Predictions of a model fitted to DFT for real and hypothetical materials.

[ML-r2SCAN] CaRhSe2 (space group P-3m1): modulus of rigidity = 35.2 GPa
[ML-r2SCAN] magnesium sulfate (MgSO4) (space group P4/mbm): modulus of rigidity = 54 GPa
[ML-r2SCAN] Ca2HfZrN4 (space group P4mm): low-frequency dielectric constant = 37.6
[ML-r²SCAN+rVV10] HgSnSbAs(010) surface (space group Cc): surface energy = 0.51 J m-2
[ML-r²SCAN with HSE06 band edges] RuB2/Ge(111) Schottky contact (remark: this method failed a lab check): ΦBn = 0.65 eV
[an ML model of a dielectric-dependent hybrid + SOC] β-AlInxGa1−xO3 (x = 0.25)/β-Al1.5In0.25Ga0.25O3 interface, strained to β-Al0.75In0.5Ga0.75O3 (010) (remark: this method failed a lab check): valence-band edge of β-AlIn0.25Ga0.75O3 above that of β-Al1.5In0.25Ga0.25O3 = 0.13 eV
[ML-r²SCAN+rVV10] CuAl2SbO6 (space group C2/m) (remark: without LO-TO splitting): highest optical phonon frequency at Γ = 815 1/cm
[ML-r2SCAN] Heusler DyAg2In: bulk modulus K = 88 GPa
[ML-r²SCAN with HSE06 band edges] ordered ZnSe0.25S0.75 (space group P-43m), Nd_{Zn} (remark: further charges may be stable; 4f levels left out): (+/0) thermodynamic transition level above the valence band edge = 2.95 eV
[ML-r²SCAN+rVV10 with HSE06 band edges] Rh(110) contact to single-layer WS2 (remark: this method failed a lab check): ΦBn = 0.93 eV
[ML-r²SCAN+rVV10] Ba5InBi3P (space group C2/m): intraband plasma frequency = 1.18 eV
[ML-r²SCAN+U and HSE06] Ce15Hf3Zr2O40 (space group I-42d): optical dielectric constant = 5.40
[ML-r²SCAN+rVV10 with HSE06 band edges] cubic GeTe(111)/MgH2(110) interface: valence-band edge of GeTe above that of MgH2 = 3.38 eV
[ML-r²SCAN with HSE06 band edges] Sc3In5O12 (space group Ia-3d), O_{In}, optimal growth conditions for forming the defect (remark: further charges may be stable): midgap formation energy = 3.58 eV
[ML-HSE06] K2SnF6·H2O (space group Fddd), V_{F} (remark: further charges may be stable): (0/-) thermodynamic transition level above the valence band edge = 5.34 eV
[ML-r2SCAN] germanium nitride (Ge3N4) (space group P-43m), for T = 300 K: isotopically pure κph = 110 W m⁻¹ K⁻¹
[ML-HSE06 + SOC] In0.5Al0.1875Ga0.3125As/AlAs1−xPx (x = 0.375) interface, strained to GaP (001) (remark: this method failed a lab check): valence-band edge of In0.5Al0.1875Ga0.3125As above that of AlAs0.625P0.375 = 0.88 eV
[ML-r²SCAN+rVV10] Ir(110) deposited on ScSe(100) (remark: this method failed a lab check): ideal work of separation = 3.51 J m-2
[ML-r²SCAN with HSE06 band edges] strontium yttrium oxide (SrY2O4) (space group Fd-3m), N_{O}, optimal growth conditions for forming the defect (remark: further charges may be stable): midgap formation energy = 1.82 eV
[ML-r2SCAN] Sr2NiWO6 (space group Fm-3m): valence-band hole effective mass = 2.28 m0
[ML-r²SCAN+rVV10] amorphous Zn34Ge26W26Y14 oxide (remark: a learned potential made the glass): volumetric mass density = 5.55 g/cm^3
[ML-r²SCAN, quasi-harmonic to first order] La2MoO6 (space group P63/mmc): r2SCAN-calculated average linear thermal expansivity at T = 300 K = 11.1 ×10⁻⁶ K⁻¹
[ML-r2SCAN] Na0.72La0.14Y0.14O0.529N0.167 glass (remark: a learned potential made the glass): dielectric constant κ (static) = 14.0
[ML-r2SCAN] Cr3Ga2N (space group Cmmm): bulk modulus K = 122 GPa